WRh3 on an α-Ga2O3(0001) substrate | ML-r2SCAN meta-GGA | areal energy density of the interface: 2.17 J/m^2
YCu5 on an AlGaSb2(001) substrate | ML-r2SCAN meta-GGA | areal energy density of the interface: 0.26 J/m^2
PdSi on a ZnS(110) substrate | ML-r2SCAN meta-GGA | areal energy density of the interface: 1.07 J/m^2
Dy on a CdS(000-1) substrate | ML-r2SCAN meta-GGA | areal energy density of the interface: -4.43 J/m^2
Lu3Si5 on 3C-SiC(001) | ML-r2SCAN meta-GGA | areal energy density of the interface: 1.72 J/m^2
Ti3Au on GaN(0001) | ML-r2SCAN meta-GGA | areal energy density of the interface: -0.65 J/m^2
PdSn4 on an AlGaN2(000-1) substrate | ML-r2SCAN meta-GGA | areal energy density of the interface: 1.71 J/m^2
Ti2Ga on a Si(110) substrate, with Sr segregation | ML-r2SCAN meta-GGA | areal energy density of the interface: 0.26 J/m^2